Estimates from a network trained on simulations for known or invented materials (not calculations).

ML-r²SCAN+rVV10 run on As2Se4Si in No. 84 finished: mass density = 4.10 g/cc
ML-r²SCAN+rVV10 with HSE06 band edges run on Ag2AlInSe4 in No. 82, Sr at the In position (remark: further charges may be stable) finished: E_c − ε(0/−1) = 1.41 eV
ML-r2SCAN meta-GGA run on GaGePt in No. 129 finished: electronic DOS at the Fermi energy = 0.357 per eV per atom
ML-HSE06 + SOC run on ZnxMg1−xSe (x = 0.8125)/InxGa1−xAs (x = 0.125) heterostructure, pseudomorphic on GaAs(001) finished: estimated band gap E_g of In0.125Ga0.875As = 1.10 eV
ML-r²SCAN+rVV10 run on Co3Cr4O24P6 in No. 2 finished: ΔE(VB1–VB2) = 0.043 eV
ML-r2SCAN meta-GGA run on Ti14Nb2Zn5InF6 in Pmmm finished: interband ε_2 at 1 eV = 34.0
ML-DFT (PBEsol) run on SnTe24V16 in No. 2 finished: atomic volume = 23.5 A^3/atom
ML-r²SCAN shifted to the HSE06 gap run on GaIMnO6 in No. 163 finished: static electronic birefringence = 0.055